Estimates from a network trained on simulations:

Q: What does ML-r²SCAN+rVV10 give for SnO(001)/AlSb(110) (remark: this method failed a lab check)?
A: The work of separation is 0.33 J/m^2.